ML estimates for materials that may not exist:

Ga2Cd3 [Pnma], (001) surface plane
functional: ML-r2SCAN meta-GGA
surface energy: 0.47 J/m²

Zn3Fe3Co2Cu2Pt6 [R3m], (11-20) surface plane
functional: ML-r2SCAN meta-GGA
surface energy: 1.72 J/m²